| crystal | space group | theory | interband imaginary permittivity ε″ at 2 eV |
|---|---|---|---|
| Ag2SnN2 | I-42d | ML-DFT-r2SCAN | 4.5 |
| Zr2NbRh | Fm-3m | ML-DFT-r2SCAN | 22 |
| Hf2Mg2Ge | I4/mmm | ML-DFT-r2SCAN | 22 |
| Sr2BaPN | P4/mmm | ML-r2SCAN+rVV10 | 3.6 |
| Ba2Ni2Ge3 | R-3m | ML-DFT-r2SCAN | 11 |
| ZrNiCu | Imma | ML-DFT-r2SCAN | 22 |
| CaYMg14GaIr2 | P4/mmm | ML-DFT-r2SCAN | 17 |
| In4PdAl | I422 | ML-DFT-r2SCAN | 27 |
| ZrMnZn17 | R3m | ML-DFT-r2SCAN | 30 |
| ordered InBi2TeI0.5Cl0.5 | Immm | ML-r2SCAN+rVV10 | 21 |
| Sr2CuAsP | Cmc21 | ML-r2SCAN+rVV10 | 2.9 |
| Y4Al3In6Ni3 | Cmmm | ML-DFT-r2SCAN | 22 |
| ZnLa2GeN | P4/mmm | ML-DFT-r2SCAN | 15 |
| Sc15Ti5Nb21In28C6 | P21/c | ML-DFT-r2SCAN | 22 |
| Mg2PdAl | P63/mmc | ML-DFT-r2SCAN | 19 |
| Zr5Co21B4 | P6/mmm | ML-DFT-r2SCAN | 26 |
| Sc4TiN5 | I4/m | ML-DFT-r2SCAN | 1.3 |
| SrCuZnGa | R3m | ML-DFT-r2SCAN | 9 |
| Ti2Nb3Ru4C6 | R3m | ML-DFT-r2SCAN | 27 |
| HfZnCu12Sn4 | Cmcm | ML-DFT-r2SCAN | 23 |
| PrTeZn | P-62m | ML-DFT-r2SCAN | 10 |
| Sc6Ta8AlSb4Se5 | C2/m | ML-DFT-r2SCAN | 16 |
| Ti3Nb9N8 | Cmmm | ML-DFT-r2SCAN | 23 |
| LaRuFe4 | F-43m | ML-DFT-r2SCAN | 27 |